cubic EuSn3Ru (Pm-3n, no. 223) / ML-estimated hardness / 286 HV
The ML-estimated hardness of hexagonal B1.1Ni0.97Co0.03 (P6_3/mmc, no. 194) is of order 6.2 gigapascals.
The ML-estimated hardness of Ta0.25W0.75C takes the value 20 GPa.